Predictions of a model fitted to DFT for materials that may not exist (not simulated directly)

Formula; Symmetry; Functional; Remark; Result
CuPd(110) on KCl(001) (rock salt structure); -; ML-r²SCAN+rVV10; this method failed a lab check; work of separation 0.52 J/m²
rhombohedral Na₂Zn₂Pd; R3̄m; ML-r2SCAN; -; shear modulus 12.6 GPa